Formula & Method & Remark & Unrelaxed interfacial separation energy per unit area [J m-2] \\
\hline
largely disordered BeZn/a-ZrO$_2$ gate stack, interfacial oxygen 4.5 nm⁻² & ML-r²SCAN & a learned potential made the glass & 4.1 \\
GaCa on amorphous SiO2 & ML-r²SCAN & a learned potential made the glass & 2.1 \\
Pt$_3$Re/a-Al$_2$O$_3$ gate stack & ML-r²SCAN & a learned potential made the glass & 1.3 \\
Ga$_3$Ir/a-HfO$_2$ gate stack, interfacial oxygen 2 nm⁻² & ML-r²SCAN & a learned potential made the glass & 2.0 \\
crystalline BeCr/a-Al$_2$O$_3$ gate stack & ML-r²SCAN & a learned potential made the glass & 2.6 \\
NiSr/a-ZrO$_2$ gate stack & ML-r²SCAN & a learned potential made the glass & 2.5 \\
crystalline Mo$_3$WN$_4$/a-ZrO$_2$ gate stack & ML-r²SCAN & a learned potential made the glass & 2.4 \\
crystalline W$_3$HfN$_4$/a-Al$_2$O$_3$ gate stack, interfacial oxygen 7 nm⁻² & ML-r²SCAN & a learned potential made the glass & 3.4 \\
crystalline RuV/a-ZrO$_2$ gate stack, interfacial oxygen 7 nm⁻² & ML-r²SCAN & a learned potential made the glass & 3.0 \\
W$_3$N/a-ZrO$_2$ gate stack & ML-r²SCAN & a learned potential made the glass & 2.7 \\
Zn$_3$Re/a-ZrO$_2$ gate stack & ML-r²SCAN & a learned potential made the glass & 1.0 \\
crystalline Hf$_3$W/a-ZrO$_2$ gate stack & ML-r²SCAN & a learned potential made the glass & 4.5 \\
VZn on amorphous SiO2 & ML-r²SCAN & a learned potential made the glass & 0.4 \\
Ni$_3$Sc/a-HfO$_2$ gate stack & ML-r²SCAN & a learned potential made the glass & 3.2 \\
Ba$_3$Pd/a-HfSiO$_4$ gate stack & ML-r²SCAN & a learned potential made the glass & 2.3 \\
crystalline Ru$_3$Pd/a-Al$_2$O$_3$ gate stack, interfacial oxygen 4.5 nm⁻² & ML-r²SCAN & a learned potential made the glass & 1.5 \\
AlNb on amorphous HfO2 & ML-r²SCAN & a learned potential made the glass & 2.2 \\
ZnZr/a-HfO$_2$ gate stack & ML-r²SCAN & a learned potential made the glass & 2.7 \\
crystalline TaMo/a-ZrO$_2$ gate stack, interfacial oxygen 2 nm⁻² & ML-r²SCAN & a learned potential made the glass & 3.2 \\
crystalline TaZr/a-ZrO$_2$ gate stack, interfacial oxygen 7 nm⁻² & ML-r²SCAN & a learned potential made the glass & 3.0 \\
crystalline Ti3Ni on amorphous ZrO2 & ML-r²SCAN & a learned potential made the glass & 4.6 \\
TcLa on amorphous Al2O3 & ML-r²SCAN & a learned potential made the glass & 2.4 \\
crystalline Zr3NbN4 on amorphous ZrO2 with 7 O/nm² between them & ML-r²SCAN & a learned potential made the glass & 5.0 \\
crystalline Os$_3$Ru/a-ZrO$_2$ gate stack & ML-r²SCAN & a learned potential made the glass & 1.7 \\
Ta3Tc on amorphous SiO2 & ML-r²SCAN & a learned potential made the glass & 2.3 \\
largely disordered AgY on amorphous HfSiO4 with 7 O/nm² between them & ML-r²SCAN & a learned potential made the glass & 2.9 \\
Ba$_3$Tl/a-HfO$_2$ gate stack & ML-r²SCAN & a learned potential made the glass & 2.3 \\
crystalline W$_3$Ta/a-ZrO$_2$ gate stack & ML-r²SCAN & a learned potential made the glass & 3.5 \\
crystalline Mo$_3$ZrN$_4$/a-HfO$_2$ gate stack, interfacial oxygen 4.5 nm⁻² & ML-r²SCAN & a learned potential made the glass & 4.2 \\
Co3Zn on amorphous HfO2 & ML-r²SCAN & a learned potential made the glass & 1.4 \\
SiZr/a-HfSiO$_4$ gate stack & ML-r²SCAN & a learned potential made the glass & 1.5 \\
crystalline MoW/a-ZrO$_2$ gate stack & ML-r²SCAN & a learned potential made the glass & 2.8 \\